amorphous Sn-In-Zn-O (cation ratio Sn:In:Zn = 49:39:12); ML-r2SCAN+rVV10 (remark: a learned potential made the glass); Young's modulus: 117 GPa
amorphous Sb–Te–Se (11 at.% Sb, 45 at.% Te and 44 at.% Se); ML-r2SCAN+rVV10 (remark: a learned potential made the glass); Young's modulus: 18 GPa